Surrogate-model predictions

When the complex formed by chromium at an interstitial site and zinc-site carbon in zincblende ZnSe is calculated with estimated DFT-HSE06, the pairing energy (energy cost of separating the pair) for neutral defects is 1.62 eV.

We ran estimated DFT-HSE06 on Be on W's site next to Re on W's site in 2H-WSe2 (P63/mmc) (remark: shallow levels aren't counted) and found that its transition level ε(2-/3-) measured from the VBM is 1 eV.

We ran surrogate DFT-HSE06 on the complex formed by iron at an interstitial site and an arsenic vacancy defect in B3 AlAs (remark: shallow levels aren't counted) and found that its transition level ε(0/1-) measured from the VBM is 1.52 eV.

We ran ML-estimated DFT-HSE06 on the complex formed by hydrogen at an interstitial site and boron-site lutetium in hexagonal BN and found that its pairing energy (energy cost of separating the pair) for neutral defects is 1.87 eV.

We ran ML-DFT-HSE06 on the complex formed by chromium at an interstitial site and hafnium-site cadmium in ferroelectric orthorhombic HfO₂ (remark: shallow levels aren't counted) and found that its transition level ε(4+/2+) measured from the VBM is 0.31 eV.

We ran ML-predicted DFT-r2SCAN on manganese interstitial migration in bixbyite Sc₂O₃ (charge state +4) and found that its migration barrier is 1.84 eV.

When the complex formed by arsenic-site silicon and gallium-site aluminum in ZB GaAs is calculated with surrogate DFT-HSE06, the pairing energy (energy cost of separating the pair) for Al_Ga× + Si_As′ ⇌ (Al_Ga–Si_As)′ is -0.1 eV.

When the complex formed by silicon-site boron and germanium-site silver in zincblende Si₀.₅Ge₀.₅ (an ordered alloy) is calculated with ML-estimated DFT-HSE06 (remark: shallow levels aren't counted), the transition level ε(0/1-) measured from the VBM is 0.37 eV.